Estimated by a model fitted to DFT

estimated r2SCAN+rVV10 gives K(110) on PtSi(111) (MnP structure) (remark: this method has passed no lab check, and failed one on pairs that react) a work of separation (WoS) of 1.35 J m-2.
estimated r2SCAN+rVV10 gives the W2C(101)/CuRhO2(10-14) interface (remark: this method failed a lab check: work of separation) a work of interfacial separation of 4.14 J m-2.
estimated r2SCAN+rVV10 predicts that the Os(0001)/Ni2Si(001) interface has a work of interfacial separation of 4.91 J m-2.
estimated r2SCAN+rVV10 predicts that the Pd3Te2(010)/AlInP2(100) [zincblende (110)] interface (remark: this method failed a lab check: work of separation) has a work of interfacial separation of 1.39 J m-2.
estimated r2SCAN+rVV10 predicts that the RuAl(110)/Co2AlSi2(0001) interface has a work of interfacial separation of 3.87 J m-2.
estimated r2SCAN+rVV10 gives a Bi(0001)/C49-type ZrSi2(001) stack (remark: this method has passed no lab check, and failed one on pairs that react) a work of separation (WoS) of 0.79 J m-2.
estimated r2SCAN+rVV10 gives Cmcm ScSi(010) on P4/nmm LaSF(001) (remark: this method failed a lab check: work of separation) a work of interfacial separation of 1.04 J m-2.
estimated r2SCAN+rVV10 gives Pm-3m ZrRu(111) on Pm-3m KZnF3(110) (remark: this method failed a lab check: work of separation) a work of interfacial separation of 1.92 J m-2.
estimated r2SCAN+rVV10 predicts that P6222 NbGe2(10-10) on P4/nmm LaOF(101) (remark: this method failed a lab check: work of separation) has a work of interfacial separation of 0.83 J m-2.
estimated r2SCAN+rVV10 gives the TiAlN2(001) [rock salt (100)]/Fe2B(101) interface a work of interfacial separation of 3.13 J m-2.
estimated r2SCAN+rVV10 predicts that the V2GaC(0001)/GaAs(111)B interface (remark: this method failed a lab check: work of separation) has a work of interfacial separation of 3.43 J m-2.
estimated r2SCAN+rVV10 gives the SrHg(100)/MoSe2(0001) interface (remark: this method failed a lab check: work of separation) a work of interfacial separation of 1.16 J m-2.
estimated r2SCAN+rVV10 predicts that the Ta3AlC2(0001)/Cu3Au(100) interface has a work of interfacial separation of 4.58 J m-2.
estimated r2SCAN+rVV10 predicts that a RuAl(110)/fluorite-type CdF2(110) stack (remark: this method failed a lab check: a work of adhesion's change between two substrates) has a work of separation (WoS) of 1.57 J m-2.
estimated r2SCAN+rVV10 predicts that the HfMo2(111)/Fe(100) interface has a work of interfacial separation of 4.53 J m-2.
estimated r2SCAN+rVV10 predicts that the Ru5Si3(010)/YGe3(010) interface has a work of interfacial separation of 3.75 J m-2.
estimated r2SCAN+rVV10 predicts that the YbHg(110)/ZrMo2(110) interface has a work of interfacial separation of 2.84 J m-2.
estimated r2SCAN+rVV10 gives the AuZn(111)/cubic CdSe(110) interface (remark: this method failed a lab check: work of separation) a work of interfacial separation of 0.94 J m-2.
estimated r2SCAN+rVV10 gives Pm-3m ScAl3(110) on Im-3m V(100) a work of interfacial separation of 3.91 J m-2.
estimated r2SCAN+rVV10 gives the TbZn(111)/Ni2In3(0001) interface a work of interfacial separation of 2.61 J m-2.
estimated r2SCAN+rVV10 gives the Zr3AlN(021)/LiCl(100) interface (remark: this method failed a lab check: work of separation) a work of interfacial separation of 0.71 J m-2.
estimated r2SCAN+rVV10 gives I41md TaAs(001) on P-31m CaSb2O6(10-12) (remark: this method failed a lab check: work of separation) a work of interfacial separation of 2.89 J m-2.
estimated r2SCAN+rVV10 gives the Ti2O(10-10)/PrOI(001) interface (remark: this method failed a lab check: work of separation) a work of interfacial separation of 0.81 J m-2.
estimated r2SCAN+rVV10 predicts that the Ti3Al(10-10)/ZrC(100) interface has a work of interfacial separation of 2.95 J m-2.